The (001) surface of SrV3Sb4 (Fmmm) was studied in ML-PBEsol, where its work function Φ equals 2.4 eV. Within ML-r²SCAN+D4, the (010) facet of orthorhombic YAsSe (Immm) is found to have a work function Φ of 4.7 eV. Within ML-r2SCAN, the (10-14) surface of La2AsS (R-3m) is found to have a work function Φ of 2.5 eV. The (02-21) facet of rhombohedral Nb5WOs2 (R-3m) was studied in ML-r2SCAN, where its work function Φ equals 3.9 eV.